Estimated by a model fitted to DFT

* monoclinic HfO2 (space group P21/c), complex of the N_O substitutional defect and Sc occupying one Hf site at nearest-neighbour separation: ML-predicted HSE06 pair binding energy at total charge +3 1.47 eV
* B3 AlAs, complex of a Re atom occupying an Al site and W at an Al site: estimated HSE06 complex binding energy, Re_Al(0) + W_Al(0) → Re_Al–W_Al(0) 0.5 eV
* cubic In2O3, B at a site normally held by In and a single Ga atom replacing O side by side: ML-estimated HSE06 binding energy (positive if they attract) (B_In(0) + Ga_O(+5) → B_In–Ga_O(+5)) 2.17 eV
* zinc-blende ZnSe, Be at a site normally held by Zn as a nearest neighbour of Mg at a site normally held by Zn: ML-HSE06 binding energy (positive if they attract) (Be_Zn(0) + Mg_Zn(0) → Be_Zn–Mg_Zn(0)) 0.08 eV
* α-Al2O3, Ag on Al's site next to C on O's site: surrogate HSE06 binding energy (positive if they attract) (Ag_Al(-2) + C_O(+3) → Ag_Al–C_O(+1)) 3.97 eV
* HfSiO4 (space group I41/amd), complex of substitutional B on the Hf site and F substituting for O at nearest-neighbour separation: estimated HSE06 fixed-charge binding energy for B_Hf(-3) + F_O(-1) → B_Hf–F_O(-4) 0.25 eV
* ceria (CeO2) (space group Fm-3m), La_Ce-Se_O complex: ML-HSE06 binding energy in the neutral charge state 1.05 eV
* bulk 2H-WS2, B replacing a W atom next to interstitial F: estimated HSE06 neutral binding energy 0.45 eV
* silicon, substitutional In on the Si site immediately neighbouring Zn occupying one Si site: ML-estimated HSE06 binding energy for In_Si(0) + Zn_Si(0) → In_Si–Zn_Si(0) 1.47 eV
* 2H-WSe2 (space group P63/mmc), complex of Li replacing a W atom and a Mn atom at an interstitial site: ML-HSE06 binding energy, neutral complex from neutral partners 4.36 eV
* cubic ZnTe, Y on the Zn sublattice directly beside substitutional N on the Te site: ML-predicted HSE06 E_B (neutral) 3.09 eV
* cubic GaP, tin on the gallium site beside silicon at a gallium site: ML-estimated HSE06 association energy for Si_Ga(+1) + Sn_Ga(+1) → Si_Ga–Sn_Ga(+2) -0.31 eV